These notes report only estimates from a machine-learned model of what the named methods would give, not calculations or measurements. Some random noise has been added.

The entry for a single C atom replacing Si at the Lu/Si(111) interface (remark: an idealized interface) records the ML-r2SCAN segregation energy (final minus initial energy as the dopant leaves the semiconductor interior for the best interface site) as about -0.24 eV.
The short answer is that the ML-r2SCAN segregation energy per atom (most stable interface position minus a position inside the semiconductor) for interstitial vanadium in the interfacial region of Yb/SiGe(110) (remark: an idealized interface) is about -1.7 eV.
Modelling an extra Cr atom between lattice sites at the interface between Sn and Si(111) (remark: an idealized interface) with ML-r2SCAN, one finds that the segregation energy (energy change on moving the dopant from inside the semiconductor to its most stable interface site) is -0.8 eV.
Estimated segregation energy (negative when the best interface site is more stable than a site inside the semiconductor) for an extra B atom between lattice sites placed at the Ni3Sn4 (relaxed from COD 2106093)-on-Si(001) interface (remark: an idealized interface) (ML-r2SCAN): -2.68 eV.
For one Sc atom in an interstitial position at the CoSi/Si(111) interface (remark: an idealized interface), ML-r2SCAN gives the segregation energy (energy change on moving the dopant from inside the semiconductor to its most stable interface site) as -3.18 eV.
Modelling As on the Si sublattice located at the Si(110)/VPt2 boundary (remark: an idealized interface) with ML-r2SCAN, one finds that the dopant segregation energy (positive if the dopant prefers the semiconductor interior to every interface site) is -0.81 eV.
Note that the ML-r2SCAN interface segregation energy (referenced to the dopant inside the semiconductor, negative if the best interface site attracts it) for Al on a host lattice site at the YSb/SiGe(110) interface (remark: an idealized interface) is -0.3 eV.
Result for the Te_Ge substitutional defect at the interface of Y on Ge(111) (remark: an idealized interface), ML-r2SCAN level, bulk-to-interface transfer energy (dopant energy at the best interface site minus that in the semiconductor): about -3.3 eV.
For a system consisting of P substituting for Ge at the interface that Ge(111) forms with In (remark: an idealized interface), the ML-r2SCAN segregation energy per dopant atom is -1.2 eV.
Question: For an interstitial C atom at the interface of VSi2 on Ge(111) (remark: an idealized interface), what is the segregation energy (best interface site versus semiconductor bulk, negative values favour pile-up) in ML-r2SCAN? Answer: -3.8 eV.
Method: ML-r2SCAN; property: segregation energy; structure: Te substituting for Ge at the buried interface of NiGa-covered Ge(001) (remark: an idealized interface); value: about -2.2 eV.
Within the ML-r2SCAN approximation, the segregation energy for the Be-on-Si substitution where LaGa2 meets Si(110) (remark: an idealized interface) takes the value about -2.1 eV.
System: the Mn interstitial sitting between the Ir film and the Si(111) surface (remark: an idealized interface); functional: ML-r2SCAN; segregation energy per dopant atom: -1.9 eV.
Going by ML-r2SCAN, the dopant segregation energy (positive if the dopant prefers the semiconductor interior to every interface site) for an extra Ni atom between lattice sites at the boundary between Si3Ge(001) and a film of amorphous Al2O3 (remark: an idealized interface; a learned potential made the glass) should be -1.01 eV.
For the interfacial dopant segregation energy of the Mn_i defect at an interface site in the amorphous Ti0.8B0.2O1.63N0.18/SiGe(001) stack (remark: an idealized interface; a learned potential made the glass), ML-r2SCAN yields about 0.00 eV.
For the segregation energy per dopant atom of interstitial vanadium sitting between the PtIn2 film and the Ge(001) surface (remark: an idealized interface), ML-r2SCAN yields -3.0 eV.
